Formula  Symmetry  Case  Functional  Remark  Result
amorphous yttrium strontium oxynitride (Sr/(Y+Sr) = 0.13, N/(N+O) = 0.66)  -  -  ML-r²SCAN+rVV10  a learned potential made the glass  density ρ 4.86 g cm⁻³
amorphous Mg0.62Hf0.38O1.38  -  -  ML-r²SCAN+rVV10  a learned potential made the glass  formation energy E_f -3.29 eV per atom
cubic CdTe(111)B with a cubic AlP(110) overlayer  -  -  ML-r²SCAN+rVV10 with HSE06 band edges  -  valence band discontinuity ΔEv (positive if higher in the film) -0.57 eV
MnPd3  Pnma, orthorhombic  (101) face  ML-r²SCAN+rVV10  -  vacuum work function 4.68 eV